Predictions of a model fitted to DFT for possibly hypothetical materials

Within an ML model of a dielectric-dependent hybrid + spin-orbit coupling, PbTiO3/BaZr0.75Sn0.25O3 on BiAl0.25Sc0.75O3(001) (remark: this method failed a lab check) is found to have a band offset VBM(PbTiO3) − VBM(BaZr0.75Sn0.25O3) of 1.6 eV.

a film of hafnium oxide (001) (P42/nmc) on barium hexafluorosilicate (10-10) (R-3m) was studied in ML-r2SCAN+rVV10 (remark: this method failed a lab check), where its ideal work of separation equals 0.6 J/m^2.